Surrogate-model predictions

compound, method, remark, interfacial work of separation [J/m2]
hexagonal lithium peroxide (0001)/cubic scandium nitride (100), ML-r²SCAN+rVV10, -, 1.1
P63mc CdS(10-10) on Fm-3m PbS(100), ML-r²SCAN+rVV10, -, 0.5
cubic iron(110)/monoclinic CuAl(001), ML-r²SCAN+rVV10, -, 3.6
fcc cobalt(111)/cubic SnF3(110), ML-r²SCAN+rVV10, this method failed a lab check: work of separation, 1.1
monoclinic Ta2Se3(10-1)/cubic potassium bromide (100), ML-r²SCAN+rVV10, this method failed a lab check: work of separation, 0.3
trigonal nickel ditelluride (0001)/cubic ZrRh3(110), ML-r²SCAN+rVV10, -, 2.6
bcc tungsten(100)/tetragonal AlInAs2(100) [zincblende (110)], ML-r²SCAN+rVV10, this method failed a lab check: work of separation, 3.3
Ti-ended 211 MAX-structured Ti2SC(0001)–lead(001) interface, ML-r²SCAN+rVV10, "this method has passed no lab check, and failed one on pairs that react", 2.5
trigonal tin disulfide (0001)/enargite Cu3AsS4(010), ML-r²SCAN+rVV10, -, 0.3
rutile-structured osmium dioxide (101)–cerium(001) interface, ML-r²SCAN+rVV10, "this method has passed no lab check, and failed one on pairs that react", 5
hexagonal Ta2AlC(0001)/cubic Nb3Pt(100), ML-r²SCAN+rVV10, -, 5.4
4H-CdBr2(0001) [4H polytype]/chalcopyrite magnesium germanium arsenide (110), ML-r²SCAN+rVV10, -, 0.1
P-6m2 NbN(10-10) on Fm-3m Li2O(111), ML-r²SCAN+rVV10, this method failed a lab check: work of separation, 0.8
Immm Na2PtO2(011) on Pmn21 Cu2CdGeS4(110), ML-r²SCAN+rVV10, -, 0.6
tetragonal Nb3Si2(100)/tetragonal Zr9S2(001), ML-r²SCAN+rVV10, -, 3.9
tantalum nitride (10-11) [P-6m2]/hexagonal tantalum disulfide (0001), ML-r²SCAN+rVV10, -, 2.9